Estimates, from a fitted model

For each compound: ML-estimated total thermal conductivity [W/(m K)]; ML-estimated bulk modulus [gigapascals]; ML-estimated coefficient of thermal expansion [10⁻⁶/K]
gallium telluride (Ga13Te16) | 1.9 30 12.5
MnSbS3 | 1.5 36 14.2
Fe1.95Mg0.05SiO4 (Pnma) | 2.9 140 8.5
tantalum zinc indium sulfide (Ta4Zn3In2S16) | 1.4 42 10.9
Na3HoGa4Ag2Se10 | 0.52 36 14.7
magnesium tin antimonide (MgSnSb2) | 4.0 44 5.1
Ca3W2C3O15 | 2.5 74 11.5
cadmium strontium fluoride (Cd0.26Sr0.74F2) | 2.2 75 18.5
Cs2ZrTeO6 | 3.4 110 11.4
Mg2Si0.3Ge0.7 | 3.9 54 14.1
GaAs0.14Sb0.86 | 10 59 6.6
Rb4Ge3B6S17 | 1.5 21 20.8
TlSiTe3 | 0.47 23 17.7
Y2TeSe2 | 2.3 47 9.2
hafnium platinum nitride (HfPtN) | 13 250 7.9
La0.4Gd0.6 intermetallic (R-3m) | 6.7 32 10.4
NaSbO2 | 2.8 36 19.3
SrGe2SeS2 | 1.0 41 15.5
calcium strontium fluoride (Ca0.9Sr0.1F2) | 5.2 80 19.8
Hf5Ge3P | 11 150 9.4
Ge2Rh | 15 150 12.5
Bi0.78Sb0.22 | 6.4 34 12.9
hafnium ruthenium bromide (Hf3Ru3Br4) | 5.8 47 14.0
CdSiPAs | 6.5 78 5.6